These calculated values have been blurred a little, so none is exact

According to approximate HSE, interstitial H next to interstitial N in monoclinic HfO2 (space group P21/c) (remark: H_i–N_i can rearrange into a lower defect) has a (3+/2+) charge transition level above the VBM of 1.86 eV.